In place of calculations or measurements, all entries below give a machine-learned model's estimate of what the named method would yield. Some random noise has been added.

According to surrogate r2SCAN, the segregation energy (dopant energy at the best interface site minus that inside the semiconductor) for Na at an interstitial site placed at the Er2Pt-on-SiGe (110) interface (remark: an idealized interface) equals -0.8 eV.
The surrogate HSE06 prediction for the complex binding energy (positive if bound) for neutral pair from neutral constituents of a pair made of an interstitial O atom and an interstitial Ta atom in 4H-SiC (P6₃mc) is 2.43 eV.
Entry for a pair made of Mg incorporated on the Ge sublattice and an Au interstitial in α-quartz GeO$_2$: surrogate HSE06 association energy (neutral pair from neutral constituents, energy released on pairing) = about 3.2 eV.
We consider the Cr3Ga/Si (110) interface with interstitial Ta (remark: an idealized interface), for which the surrogate r2SCAN solute segregation energy (energy with the dopant at its preferred interface site less that with it in the semiconductor) is about -3.1 eV.
Surrogate r2SCAN predicts the segregation energy for the Te_Si substitutional defect at the interface of Si (110) with an overlayer of PtGe2 (remark: an idealized interface) to be -1.6 eV.
